None of the values below was calculated or measured; each is a machine-learned estimate of what the named method would yield. Some random noise has been added.

At the ML-predicted r2SCAN level, the work of adhesion (energy per area to part the interface into relaxed surfaces, leaving the impurity where the energy is lower) for Nb(110)/CrB-type NbB(111) with 1.2e15 atoms/cm² of H between film and substrate (remark: not checked against measurements) is 3.3 J/m2.
For Re(0001) bonded to β-silicon nitride-type Si3N4(0001) with an amount of Cl equivalent to 0.14 ML in between (remark: not checked against measurements), the relaxed separation work (lower of the values for leaving the impurity on the film or on the substrate) at the ML-predicted r2SCAN level of theory is about 2.0 J/m2.
ML-predicted r2SCAN puts the minimum segregation energy (interface minus semiconductor interior, at the most favourable site) for one Mg atom in place of a host Si atom at the EuSi2/Si(110) interface (remark: an idealized interface) at -3.51 eV.
Turning to the 1NN complex of one Mn atom adsorbed on the sheet with substitutional Zr on the Mo site in monolayer MoS2 (remark: all defects neutral), the ML-predicted HSE06 defect-defect binding energy amounts to about 2.4 eV.
For a system consisting of S substituting for Si with an interstitial Cu atom as its nearest neighbour in SiGe, ordered as zinc blende (the real alloy is random), the ML-predicted HSE06 binding energy (cost of moving the two defects far apart, all species neutral) is 0.71 eV.
Our ML-predicted HSE06 estimate of the binding energy for GaN with interstitial Cl sitting right next to an extra Au atom between lattice sites (remark: all defects neutral) is 1.2 eV.
Next is the O interstitial adjacent to the Mn_Si substitutional defect in silicon, where ML-predicted HSE06 puts the neutral-pair binding energy at 0.4 eV.
Method: ML-predicted r2SCAN; property: relaxed interfacial work of separation; structure: a film of Ir(111) on YTaO4(010) (M′-fergusonite structure) with 11.2 B atoms per square nanometre at the interface (remark: not checked against measurements); value: 1.4 J/m2.
In ML-predicted r2SCAN, the bulk-to-interface segregation energy associated with Mo at an interstitial site at the plane of contact between LaGe (relaxed from COD 7222537) and Si(110) (remark: an idealized interface) is about -2.51 eV.
When the 1NN complex of Cu at a site normally held by Zn with Sr occupying one Zn site in ZnO (P63mc) (remark: all defects neutral) is treated with ML-predicted HSE06, the pairwise binding energy is 0.56 eV.
For the binding energy (separated minus paired, all defects neutral) of SiGe, ordered as zinc blende (the real alloy is random) with an empty Ge lattice site sitting right next to Li substituting for Ge, ML-predicted HSE06 yields about 2.2 eV.
For W substituting for Si immediately neighbouring an extra N atom between lattice sites in SiGe, ordered as zinc blende (the real alloy is random), the ML-predicted HSE06 binding energy (cost of moving the two defects far apart, all species neutral) is 2.2 eV.
The value we adopt for the ML-predicted r2SCAN+rVV10 interfacial work of separation of Al3Sc(111) on TiSi2(001) (C49 structure) with 1.3e15 Mg atoms per square centimetre between them (remark: this method has passed no lab check, and failed one on pairs that react) is 1.6 J/m2.
For N at an interstitial site directly beside an extra Ta atom between lattice sites in germanium (remark: all defects neutral), the pair binding energy expected from ML-predicted HSE06 is 2.7 eV.
Density functional theory with ML-predicted HSE06 puts the neutral complex binding energy for a pair of adjacent defects in HfO2 (Pca21) comprising an interstitial Fe atom and one F atom in place of a host O atom at -0.1 eV.
Density functional theory with ML-predicted HSE06 puts the pair binding strength (energy by which the neutral pair lies below its separate neutral constituents) for the nearest-neighbour pair of the Ag_i defect and the Hf_i defect in Al2O3 (C2/m) at 0.37 eV.
The entry for the 1NN complex of one Br atom in place of a host O atom with the Cd-on-Zn substitution in wurtzite ZnO (remark: all defects neutral) records the ML-predicted HSE06 defect-defect binding energy as about 1.0 eV.
